Machine-learning estimates for real and hypothetical materials (not first-principles results).

1. Y2ZnS4 (Pnma), Li on Zn's site: ML-hybrid DFT (HSE06) (remark: further charges may be stable) (0/-1) level relative to the valence band maximum 0.27 eV
2. Hf2CO (P4/mmm), O migration by the vacancy mechanism, path: the easiest: ML-r²SCAN on a learned potential's paths E_mig 2.47 eV
3. AgCd2CS4 (Pmn21), (110) surface plane: an ML model of the study of adsorption in HSE06 (starting from r²SCAN+rVV10's structures) E_ads of CO (HSE06) -0.28 eV
4. BaTe(100) covered by K2HgO2(110): ML-r²SCAN+rVV10 with HSE06 band edges valence-band edge of K2HgO2 above that of BaTe -1.79 eV
5. RuAl(110)/ilmenite-type ZnTiO3(0001) interface: ML-r²SCAN+rVV10 with HSE06 band edges φBn 1.65 eV
6. Ba2ScUS6 (P21/c): ML-r²SCAN+rVV10 predicted E_gap 1.38 eV
7. Cs4Fe3F10 (Cccm), (010) surface, from the bulk band edges: ML-hybrid DFT (HSE06) ionization potential 3.49 eV
8. P21/c MoO2(010) on F-43m GaSb(100): ML-r²SCAN+rVV10 with HSE06 band edges (remark: this method failed a lab check) φBn 0.76 eV
9. Fe2TiNi (P4mm): ML-DFT (r2SCAN) bare plasma frequency ωpl 4.19 eV
10. Ba(110)/rock salt-type ScN(001) interface: ML-r²SCAN+rVV10 (remark: this method failed a lab check) reversible work per unit area to separate the interface into two free surfaces 0.75 J m⁻²
11. Ce2Ru3Ir3Se4 (P2/m), (102) surface: ML-DFT (r2SCAN) surface formation energy 1.03 J m⁻²
12. junction between GaAsSb (Sb content 25%) and Al0.125Ga0.875As0.875Sb0.125, (001) orientation, at the in-plane lattice constant of GaAs: ML-HSE06 with spin–orbit coupling (remark: this method failed a lab check) conduction-band edge of Al0.125Ga0.875As0.875Sb0.125 above that of GaAs0.75Sb0.25 0.04 eV
13. In6WSe4S8 (P212121), at 300 kelvin: ML-DFT (r2SCAN) kL (no isotope scattering) 1.07 W/m·K
14. TaV2Rh (P4/mmm): ML-DFT (r2SCAN) bare plasma frequency ωpl 4.05 eV
15. amorphous La36Al33As23Mg8 oxide: an ML model of a learned potential density 4.58 g/cc
16. amorphous Ga14Ge10Sb53S23 (at.%): ML-r²SCAN+rVV10 (remark: a learned potential made the glass) density 5.25 g/cc